Task: estimate the ML-r2SCAN result for amorphous Zn73Ga15W7Hf5 oxide (remark: a learned potential made the glass).
Answer: static dielectric constant 14.0

Q: What does ML-r2SCAN give for cubic Mn2ZrSb [F-43m]?
A: The energy of formation is -0.22 eV per atom.

Q: What does ML-r2SCAN give for GdCo9Si2 [I41/amd]?
A: The mean linear thermal expansion at 300 K is 11.3 ppm/K.

Task: estimate the ML-r2SCAN+rVV10 result for LiAgBe2CdTe4 [P-42m].
Answer: bulk modulus 49.8 GPa

Q: What does ML-r2SCAN give for a LaPt5 contact to indium phosphide (001)?
A: The interface energy is 0.10 J/m².

Q: What does ML-r2SCAN+rVV10 give for HfNbS4 in bilayer form (remark: this method failed a lab check)?
A: The work of separation is 0.325 J/m².

Task: estimate the ML-r2SCAN result for a HfGe contact to InGaP2(110).
Answer: interface energy 0.44 J/m²

Task: estimate the ML-r2SCAN on a learned potential's paths result for Se diffusing interstitially in hexagonal Sc2AsSe [P63/mmc] (path: the easiest).
Answer: migration barrier 0.61 eV

Q: What does ML-r2SCAN give for a dilute Ge solute in Au [Fm-3m]?
A: The heat of solution from its element is 0.65 eV.

Q: What does ML-r2SCAN with HSE06 band edges give for antisite Zr on the Y sublattice in monoclinic Y2Zr4O11 [Cm] (optimal growth conditions for forming the defect) (remark: further charges may be stable)?
A: The formation energy with Fermi level in mid gap is -1.45 eV.

Task: estimate the ML-r2SCAN+rVV10 result for orthorhombic Zr2ZnB2(100) [Cmmm].
Answer: work function 3.92 eV

Q: What does ML-r2SCAN+rVV10 with HSE06 band edges give for a palladium silicide (10-10) contact on hexagonal zinc sulfide (0001)A [4H polytype] (remark: this method failed a lab check)?
A: The electron barrier is 1.79 eV.

Q: What does ML-r2SCAN give for ScRh3 on BP(110)?
A: The interface energy is 0.57 J/m².

Q: What does ML-r2SCAN with HSE06's shift give for a-Zr0.72Sr0.28O1.72 (remark: a learned potential made the glass; this method failed a lab check)?
A: The estimated Tauc gap is 5.25 eV.

Q: What does ML-r2SCAN+rVV10 with HSE06 band edges give for Fm-3m Al(110) on R-3 MgTiO3(0001) (remark: this method failed a lab check)?
A: The electron barrier is 0.72 eV.

Q: What does ML-r2SCAN+rVV10 give for Zn(0001) on Nb2O5(110) (B-type pentoxide structure) (remark: this method failed a lab check)?
A: The work of separation is 0.64 J/m².